Surrogate-model predictions

According to estimated r2SCAN+rVV10, the hexagonal BaAg5(0001)/fcc actinium(111) interface has a work of separation of 1.84 J/m². According to estimated r2SCAN+rVV10, R-3m CaUO4(01-12) on F-43m ZnSe(100) has a work of separation of 0.63 J/m².